Surrogate-model predictions

Task: estimate the ML-estimated HSE06 result for the P_O-Ta_Al complex in alpha-Al2O3 [R-3c] (remark: shallow levels aren't counted).
Answer: ε(+4/+3) above the valence band maximum 1.31 eV

Q: What does ML-HSE06 give for substitutional C on the Ga site next to Li at an interstitial site in wurtzite GaN (remark: shallow levels aren't counted)?
A: The ε(+1/0) above the valence band maximum is 2.9 eV.

Q: What does ML-predicted HSE06 give for Se occupying one O site as a nearest neighbour of a single La atom replacing Zr in monoclinic ZrO2 (remark: shallow levels aren't counted)?
A: The -1/-2 thermodynamic level (from VBM) is 5.21 eV.

Task: estimate the surrogate HSE06 result for Ta on Hf's site next to Ti on Hf's site in monoclinic HfO2 (remark: shallow levels aren't counted).
Answer: ε(-1/-2) referenced to the valence band edge 5.28 eV

Q: What does surrogate HSE06 give for Na on Si's site next to a vacancy of O in α-quartz SiO2 (remark: shallow levels aren't counted)?
A: The transition level for -2/-3 relative to the VBM is 5.87 eV.

Q: What does ML-predicted HSE06 give for substitutional S on the C sublattice paired with a Li atom at an interstitial site in beta-SiC (remark: shallow levels aren't counted)?
A: The E(+3/+1) − E_VBM is 1.95 eV.

Task: estimate the ML-predicted HSE06 result for the Cu_i-Cu_i complex in HfZrO4 [Pc] (an ordered alloy) (remark: shallow levels aren't counted).
Answer: transition level above valence band (+4/+3) 1.93 eV